Estimated by a model fitted to DFT

* cubic BN, Si_B-Cl_i pair: surrogate HSE06 binding energy (positive if they attract) (between neutral defects) 2.94 eV
* monoclinic HfO2 (P21/c), interstitial Co next to interstitial Co: ML-estimated HSE06 stabilization energy of the pair in Co_i(-1) + Co_i(-1) → Co_i–Co_i(-2) 0.43 eV
* monoclinic ZrO2, substitutional aluminum on the zirconium sublattice next to a Sb_Zr substitution: surrogate HSE06 binding energy of the neutral pair 3.35 eV
* 3C-SiC (F-43m), first-neighbour pair formed by the F-on-C substitution and S at a site normally held by C: ML-predicted HSE06 defect-pair binding energy for F_C(+1) + S_C(+2) + e⁻ → F_C–S_C(+2) 0.55 eV
* zinc-blende SiGe, nearest-neighbor pair of a Na_i interstitial and an extra, interstitial H atom, an ordered alloy: ML-HSE06 binding energy (positive if they attract) (between neutral defects) 1.63 eV
* diamond cubic Si, single Se atom replacing Si directly beside one Ag atom in place of a host Si atom: ML-estimated HSE06 pair binding energy (Ag_Si(-1) + Se_Si(0) → Ag_Si–Se_Si(-1)) 2.07 eV
* θ-Al2O3, nearest-neighbor pair of an extra, interstitial O atom and Ag in place of one Al atom: ML-HSE06 charge-conserving binding energy for Ag_Al(-2) + O_i(-2) → Ag_Al–O_i(-4) -1.05 eV
* diamond-cubic Ge, substitutional fluorine on the germanium sublattice paired with interstitial lithium: estimated HSE06 fixed-charge binding energy (q = +2) 0.54 eV
* C (Fd-3m), sulfur substituting for carbon next to a Sb_C substitution: estimated HSE06 reaction energy gain for S_C(+2) + Sb_C(+1) → S_C–Sb_C(+3) -3.34 eV
* wurtzite AlN (P63mc), Be interstitial immediately neighbouring interstitial N: surrogate HSE06 binding energy with pair and constituents neutral 2.74 eV
* tetragonal rutile SnO2, C atom occupying an O site paired with Mn in place of one Sn atom: estimated HSE06 binding energy of the pair in charge state +5 2.36 eV
* alpha-quartz GeO2 (P3121), nearest-neighbor pair of a potassium atom at an interstitial site and barium in place of one germanium atom: surrogate HSE06 binding energy for E_F pinned at mid-gap 2.18 eV
* wurtzite GaN, Sb replacing a Ga atom next to interstitial H: ML-predicted HSE06 binding energy (Fermi level at mid-gap) -0.9 eV
* α-quartz SiO2, Na_i interstitial paired with a sodium atom at an interstitial site: surrogate HSE06 binding energy for E_F pinned at the valence band's top -1.08 eV
* zinc-blende GaAs, substitutional F on the As site next to substitutional Sn on the Ga site: ML-HSE06 equilibrium binding energy at the conduction band's bottom 1.49 eV
* β-Ga2O3 (C2/m), Ca on Ga's site next to Cu on Ga's site: ML-predicted HSE06 complex binding energy for total charge -3 -0.66 eV
* anatase TiO2, Be interstitial next to a Li_i interstitial: estimated HSE06 binding energy with pair and constituents neutral -0.11 eV
* cubic Sc2O3 (Ia-3), nearest-neighbor pair of a Sn atom occupying a Sc site and In substituting for Sc: estimated HSE06 Fermi-level-dependent binding energy at the conduction band's bottom -0.18 eV
* hexagonal La2O3 (P-3m1), N_O-Nb_La complex: ML-estimated HSE06 complex binding energy for total charge +1 1 eV
* 2H-WS2 (P63/mmc), substitutional Mo on the W sublattice paired with an extra, interstitial Cu atom: ML-predicted HSE06 energy lowering upon pairing, Mo_W(0) + Cu_i(0) → Mo_W–Cu_i(0) 0 eV
* bulk 2H-MoS2, 1NN complex of the Hf_Mo substitutional defect with Cr at an interstitial site: ML-estimated HSE06 complex binding energy with E_F at mid-gap 2.01 eV
* zircon-type HfSiO4, Si at a Hf site beside an In_Hf substitution: ML-HSE06 energy gain upon In_Hf(-1) + Si_Hf(+1) → In_Hf–Si_Hf(0) 0.56 eV
* HfZrO4 (Pc), As in place of one Zr atom next to a Fe atom occupying a Zr site, an ordered alloy: ML-estimated HSE06 energy lowering upon pairing, As_Zr(+1) + Fe_Zr(-1) → As_Zr–Fe_Zr(0) 0.3 eV
* InGaZnO4 (P2/m), nearest-neighbour pair of the Ag_Ga substitutional defect and the Mg-on-Zn substitution, an ordered alloy: ML-estimated HSE06 neutral complex dissociation energy 0.07 eV
* rhombohedral LaAlO3, complex of beryllium in place of one lanthanum atom and selenium in place of one oxygen atom: ML-HSE06 binding energy associated with Be_La(-1) + Se_O(+2) → Be_La–Se_O(+1) 1.94 eV
* fluorite CaF2, Hf atom occupying a Ca site next to a Be atom at an interstitial site: ML-HSE06 fixed-charge binding energy for Hf_Ca(+1) + Be_i(0) → Hf_Ca–Be_i(+1) 0.76 eV
* zinc-blende InP, N substituting for P beside a Ge_In substitution: ML-HSE06 energy gain upon Ge_In(+1) + N_P(0) → Ge_In–N_P(+1) -0.13 eV
* bixbyite In2O3, nearest-neighbour configuration of substitutional Mo on the In site and Be on the In sublattice: ML-HSE06 pair binding energy at total charge +1 1.04 eV
* Si2N2O (Cmc21), Ni_Si-Ni_i complex: surrogate HSE06 complex binding energy, Ni_Si(0) + Ni_i(+1) → Ni_Si–Ni_i(+1) 1.69 eV
* 2H-WSe2 (P63/mmc), Ta on W's site next to interstitial Cr: surrogate HSE06 binding energy of the 0 complex 0.53 eV